Estimates only: a machine-learned model predicted what each named method would give, and no value below is a calculation or measurement. Some random noise has been added.

The entry for Nb<sub>i</sub>-F<sub>P</sub> in zinc-blende InP (F-43m) records the ML-predicted HSE06 binding energy of the complex for neutral defects (energy released on pairing) as about 2.2 eV.
Q: What is the ML-predicted HSE06 pairing energy (neutral defects, isolated defects minus complex) for a pair made of a Cu atom occupying an In lattice site and Zr at an interstitial site in CuAu-I ordered In0.5Ga0.5As (ordered mixed crystal)? A: 1.70 eV.
As for a vacant Si site adjacent to substitutional Mg on the Si site in sinoite (Si₂N₂O), the binding energy of the complex for neutral defects (energy released on pairing) with ML-predicted HSE06 comes out at 2.8 eV.
Note that the ML-predicted HSE06 complex binding energy for neutral defects (> 0 is attractive) for the S_Sb-As_Ga associate in zinc-blende gallium(III) antimonide (#216) is 1.2 eV.
With ML-predicted HSE06, the association energy (neutral defects, isolated defects minus complex) for the C-Pt pair (C_Ge–Pt_Si) in zinc-blende SiGe (atomically ordered alloy) is 0.74 eV.
With the ML-predicted r2SCAN functional, the work of separation (relaxed, with the impurity staying on whichever surface gives the lower energy) for a film of Co(0001) on ThO2(111) with 6.3 atoms of N per square nanometre at the interface (remark: not checked against measurements) works out to 0.64 J m-2.
The ML-predicted HSE06 functional places the pairing energy (neutral defects, energy released on pairing) for the Hf(Ge)-Al(Si) complex in zinc-blende Si0.5Ge0.5 (an ordered alloy) at 0.3 eV.
Estimated bulk-to-interface segregation energy for the Sb-on-Si substitution at the buried interface of ScRh3 (relaxed from COD 2310176)-covered Si(100) (remark: an idealized interface) (ML-predicted r2SCAN): -0.5 eV.
Evaluating the binding energy (positive if they attract) (between neutral defects) for Ru on Si's site next to interstitial Co in diamond cubic Si (Fd-3m) with ML-predicted HSE06 gives about 1.8 eV.
Within ML-predicted HSE06, the trapping energy (energy released when the neutral cluster binds one more neutral interstitial) for diamond cubic silicon (Fd$\bar{3}$m, #227) containing Co at an interstitial site attached to the MgV cluster comes to about 2.9 eV.
Applied to the complex formed by As replacing Zn and Se replacing S in cubic ZnS, ML-predicted HSE06 gives the E_bind for neutral pair from neutral constituents (> 0 is attractive) as 0.9 eV.
